1. Cd0.4375Zn0.5625S/Al0.8125In0.1875As heterojunction grown on ZnS0.8125Te0.1875(001): ML-HSE06 + SOC (remark: this method failed a lab check) barrier height for holes going from Zn0.5625Cd0.4375S to In0.1875Al0.8125As -1.33 eV
2. Sr2Cu3O5 (Immm): ML-DFT-r2SCAN effective mass of holes 0.91 m_e